Estimates, from a fitted model

For each compound: ML-estimated a lattice parameter [Å]; ML-estimated Debye temperature Θ_D [kelvin]
YFe10W2 (I4/mmm) 8.25 380
Hf₅C₃N (P6₃/mcm, hexagonal) 6.017 450
Cs₂RbFeF₆ (Fm3̄m, cubic) 9.24 230
Zr₀.₈V₀.₂C₀.₈₇₆ (Fm3̄m, cubic) 6.084 670
LiCuCr₀.₉₅V₀.₀₅F₆ (P4₂/mnm, tetragonal) 4.901 420
Dy₃NiInSe₇ (P6₃, hexagonal) 10.01 230
TiCoSb₀.₈Sn₀.₂ (F4̄3m, cubic) 6.024 410
CaCu₂As₂ (I4/mmm, tetragonal) 4.109 280
CsGdSe₂ (R3̄m, rhombohedral) 4.271 200
ErIrAs (F-43m) 6.73 240
Dy₀.₀₈Mn₀.₉₂Ni₃ (Pm3̄m, cubic) 4.081 420
YMn₀.₉₆Fe₀.₀₄O₃ (P6₃cm, hexagonal) 6.34 510
CeZn₄ (I4/mmm, tetragonal) 5.055 260
ZnHF (P4/nmm, tetragonal) 3.884 340
Ce₀.₉₆Nd₀.₀₄Te₁.₉₅ (P4/nmm, tetragonal) 4.531 200
Cs2CrCl4 (I4/mmm) 5.481 160